In place of calculations or measurements, all entries below give a machine-learned model's estimate of what the named method would yield. Some random noise has been added.

With exchange and correlation described by ML-r2SCAN, the relaxed work of adhesion for Pd-ended PdCoO2(0001) (delafossite structure) coated with Pt(001), with 10.9 atoms of O per square nanometre at the boundary (remark: not checked against measurements) is 2.13 J/m².
With ML-HSE06, the association energy (energy released on pairing, with all species neutral) for Si occupying one C site in the first coordination shell of the Pd interstitial in C is -0.19 eV.
The defect-pair binding energy obtained with ML-HSE06 for Nb substituting for Si immediately neighbouring a single Pd interstitial in SiGe, ordered as zinc blende (the real alloy is random) (remark: all defects neutral) is 1.01 eV.
For the defect-pair binding energy (all species neutral, positive for attraction) for a single vanadium atom replacing N directly beside the Zn_Si substitutional defect in Si2N2O, the ML-HSE06 value is about 3.91 eV.
Going by ML-r2SCAN, the dopant segregation energy for Ge substituting for Si located at the Si(111)/YTe boundary (remark: an idealized interface) should be -0.3 eV.
The ML-r2SCAN result for the best-site segregation energy of an extra Pt atom between lattice sites at the plane of contact between Tl (hcp) and Si(001) (remark: an idealized interface) is -2.4 eV.
For the dopant segregation energy of interstitial Au at the buried interface of Rh2Ge-covered Ge(111) (remark: an idealized interface), ML-r2SCAN yields -2.4 eV.
